Calculated results with some random noise added

crystal & symmetry & case & functional & remark & result \\
\hline
hexagonal GaN & - & As at a site normally held by N and a vacant N site side by side & approximate HSE06 & - & depth of the +1/0 level below the CBM 0.32 eV \\
α-quartz GeO2 & P3121 & H_i interstitial beside the O vacancy & approximate HSE06 & - & transition level below conduction band (+1/-1) 1.26 eV \\
polar orthorhombic HfO2 & - & Al substituting for Hf directly beside an empty O lattice site & approximate HSE06 & - & ε(-1/-3) measured down from the conduction band edge 0.37 eV \\
β-Ga2O3 & - & Ca on Ga's site & approximate HSE06 & - & CBM-referenced depth of ε(+1/0) 4.11 eV \\
C & Fd-3m & C vacancy & approximate HSE06 & - & CBM-referenced depth of ε(+1/0) 4.31 eV \\
CaF2 & Fm-3m & vacant calcium site & approximate HSE06 & the host may rearrange around v_Ca(+1); a lower state of v_Ca(+1) may be missing; the host may rearrange around v_Ca(0) & charge transition level (+1/0) below the conduction band minimum 8.36 eV \\
Hf0.5Zr0.5O2 in hafnia's polar orthorhombic form, with Hf and Zr in alternate (001) planes & - & Mg in place of one Hf atom beside a Ga_Hf substitution & approximate HSE06 & the host may rearrange around Ga_Hf–Mg_Hf(0); the host may rearrange around Ga_Hf–Mg_Hf(-1) & CBM-referenced depth of ε(0/-1) 4.01 eV \\
wurtzite BeO & P63mc & F atom occupying an O site next to a H atom at an interstitial site & approximate HSE06 & - & distance of the +2/0 level below the conduction band 5.15 eV \\
monoclinic ZrO2 & - & O at an interstitial site as a nearest neighbour of Ta substituting for Zr & approximate HSE06 & Ta_Zr–O_i(+1) is lower with its parts further apart & distance of the +1/-1 level below the conduction band 3.24 eV \\